Estimated by a model fitted to DFT

Fm-3m SrF2(111) on R-3m Sr3P2O8(0001) / surrogate r2SCAN+rVV10 / W_sep 0.4 J/m^2
interface between Ir(111) and Ni2Si(101) (Co2Si type) / surrogate r2SCAN+rVV10 (remark: this method has passed no lab check, and failed one on pairs that react) / W_sep 4.6 J/m^2
C2/m Ni3Sn4(001) on Im-3m V(100) / surrogate r2SCAN+rVV10 / W_sep 3.1 J/m^2
P3121 IrGe4(10-11) on Fm-3m ZrN(100) / surrogate r2SCAN+rVV10 / W_sep 1.9 J/m^2
GaP(110) [F-43m]/Mg2Si(110) [Fm-3m] / surrogate r2SCAN+rVV10 / W_sep 1.2 J/m^2
Mo2N(101) [I41/amd]/Xe(110) [Fm-3m] / surrogate r2SCAN+rVV10 (remark: this method failed a lab check: work of separation) / W_sep 0.3 J/m^2
BiO2(100) [C2/c]/CaTiO3(100) [Pnma] / surrogate r2SCAN+rVV10 / W_sep 0.6 J/m^2
Fm-3m MnS(100) on R-3m Ge4As2Te7(0001) / surrogate r2SCAN+rVV10 / W_sep 0.4 J/m^2
V(100) [Im-3m]/ScSb(100) [Fm-3m] / surrogate r2SCAN+rVV10 / W_sep 3 J/m^2
MgTi2O5(001) [Cmcm]/Nd2O2Se(0001) [P-3m1] / surrogate r2SCAN+rVV10 / W_sep 1.4 J/m^2
interface between Mo(110) and C-terminated Ti3AlC(001) (antiperovskite type) / surrogate r2SCAN+rVV10 (remark: this method has passed no lab check, and failed one on pairs that react) / W_sep 4.4 J/m^2
Sc(0001) on ZrSiO4(101) (zircon structure) / surrogate r2SCAN+rVV10 (remark: this method failed a lab check: a work of adhesion's change between two substrates) / W_sep 2.2 J/m^2
interface between Sn(100) and V2C(110) (ζ-Fe2N type) / surrogate r2SCAN+rVV10 (remark: this method has passed no lab check, and failed one on pairs that react) / W_sep 2.7 J/m^2
Ba3SnO(100) [Pm-3m]/KNiF3(100) [Pm-3m] / surrogate r2SCAN+rVV10 (remark: this method failed a lab check: work of separation) / W_sep 1.7 J/m^2
Cu3Au(111) on HfO2(110) (polar orthorhombic hafnia structure) / surrogate r2SCAN+rVV10 (remark: this method failed a lab check: a work of adhesion's change between two substrates) / W_sep 1.3 J/m^2
TiSe2(0001) [P-3m1]/Te2O5(100) [P21] / surrogate r2SCAN+rVV10 (remark: this method failed a lab check: work of separation) / W_sep 0.2 J/m^2
Pmmn CuTe(001) on F-43m CdTe(100) / surrogate r2SCAN+rVV10 (remark: this method failed a lab check: work of separation) / W_sep 0.2 J/m^2
SrRuO3(010) [Pnma]/YN(100) [Fm-3m] / surrogate r2SCAN+rVV10 (remark: this method failed a lab check: work of separation) / W_sep 1.8 J/m^2
Pnma Ni2Si(101) on Cmcm TlI(010) / surrogate r2SCAN+rVV10 (remark: this method failed a lab check: work of separation) / W_sep 0.9 J/m^2
Cu3Ge(001) [Pmmn]/Co2Al9(101) [P21/c] / surrogate r2SCAN+rVV10 / W_sep 2.7 J/m^2
Cmcm SrSn(111) on C2/m Ni3Sn4(100) / surrogate r2SCAN+rVV10 / W_sep 2 J/m^2
PtIn2(110) [Fm-3m]/ScGe(001) [Cmcm] / surrogate r2SCAN+rVV10 / W_sep 1.7 J/m^2
BeS(111)B [F-43m]/GaGeTe(0001) [R-3m] / surrogate r2SCAN+rVV10 / W_sep 0.2 J/m^2
Hf(0001) on PbF2(110) (fluorite structure) / surrogate r2SCAN+rVV10 (remark: this method failed a lab check: a work of adhesion's change between two substrates) / W_sep 2.5 J/m^2